Surrogate-model predictions for materials that may not exist:

ML-r2SCAN meta-GGA run on Ga₃InY₃ [C2/m, no. 12] finished: intrinsic resistivity at 300 K = 73 μΩ-cm
ML-r2SCAN meta-GGA run on Ba3Ta2Zn9Ga4Pt3 [Imma] finished: intrinsic resistivity at 300 K = 71 μΩ-cm
ML-r2SCAN meta-GGA run on NaAgSiF6 [P21/c], (010) surface finished: VBM depth below vacuum = 6.65 eV
ML-HSE06 + SOC run on GaAs0.875Sb0.125/In0.25Al0.75As on InAs(001) (remark: this method failed a lab check) finished: conduction band step from GaAs₀.₈₇₅Sb₀.₁₂₅ to In₀.₂₅Al₀.₇₅As = 0.72 eV
ML-r2SCAN+rVV10 run on NaCl [Fm-3m] finished: CBM effective mass = 0.40 m_e
ML-r2SCAN meta-GGA run on RePdN₂ [P6̄m2, no. 187] finished: rigidity modulus = 141 GPa
ML-HSE06 hybrid DFT run on (010)-oriented ordered CaSe₀.₅Te₀.₅ surface [Pmc2₁, no. 26], from the bulk band edges finished: VBM depth below vacuum = 5.29 eV
ML-HSE06 + SOC run on In₀.₃₁₂₅Al₀.₆₈₇₅As/InAs₀.₃₇₅P₀.₆₂₅ heterojunction grown on InP(001) (remark: this method failed a lab check) finished: valence band step from InAs₀.₃₇₅P₀.₆₂₅ to In₀.₃₁₂₅Al₀.₆₈₇₅As = -0.09 eV
ML-r2SCAN+rVV10 run on ordered ZnBe₄Se₃.₅S₁.₅ [P2, no. 3] finished: rigidity modulus = 53 GPa
ML-r2SCAN meta-GGA run on Cd₃Th [P6₃/mmc, no. 194] finished: enthalpy of formation = -0.19 eV per atom
ML-r2SCAN+rVV10 run on V₃Ra₅O₁₂F [P6₃/m, no. 176] finished: CBM effective mass = 11.6 m_e
ML-r2SCAN+U+rVV10 run on CdMn2Br6 [P-31m] finished: estimated electronic band gap = 3.27 eV